Machine-learning estimates for possibly hypothetical materials.

Na3La2P3O12 [#9]
functional: ML-r2SCAN
predicted band gap: 5.41 eV

NbSi/hafnium oxide
functional: ML-r2SCAN
remark: a learned potential made the glass
unrelaxed W_sep: 1.71 J m-2

iron monostannide contact on silicon(110), with Zr segregation
functional: ML-r2SCAN
interfacial energy σ: 0.78 J m-2

CuHoS2 [#62], Mg at the Ho position, at the allowed chemical potentials that minimize its formation energy
functional: ML-r²SCAN with HSE06 band edges
remark: further charges may be stable
ΔHf (EF = E_VBM + Eg/2): -0.01 eV